Machine-learning estimates, not calculations

ML-hybrid DFT (HSE06) run on monoclinic hafnium oxide (P2_1/c), vanadium interstitial complexed with substitutional Si on the Hf site (remark: shallow levels aren't counted) finished: transition level above valence band (-1/-2) = 5.1 eV